Output of a DFT surrogate (not calculations).

Formula, Space group, Method, Surface energy σ [J/m^2]
(100)-oriented Mo2 Zr1 surface, No. 63, ML-DFT-r2SCAN, 2.64
(103)-oriented Al1 Sn1 V4 surface, No. 123, ML-DFT-r2SCAN, 1.86
(114)-oriented Ga5 W2 Zr1 surface, No. 139, ML-DFT-r2SCAN, 1.37
(112̄3)-oriented Co3 Hf1 Mn1 Sc1 surface, No. 160, ML-DFT-r2SCAN, 2.28